Formula & Space group & Theory & Predicted band gap [eV] \\
\hline
Ca4MgO5 & R-3m & ML-DFT-r2SCAN & 4.4 \\